Estimated by a model fitted to DFT

## diamond cubic Si (Fd-3m), Ge atom occupying a Si site next to a Pd_Si substitution
ML-estimated HSE06 results
remark: shallow levels aren't counted
location of ε(0/-1) above the valence band edge: 0.94 eV

## β-Ga2O3 (C2/m), Hf on Ga's site next to Mo on Ga's site
ML-HSE06 results
remark: shallow levels aren't counted
ε(+3/+2) − E_V: 1.69 eV

## bixbyite In2O3, S on O's site next to interstitial O
ML-estimated HSE06 results
binding energy when E_F lies at mid-gap: 1.98 eV

## monoclinic ZrO2, N on O's site next to P on Zr's site
ML-estimated HSE06 results
binding energy (positive if they attract) (N_O(+2) + P_Zr(+1) → N_O–P_Zr(+3)): 1.24 eV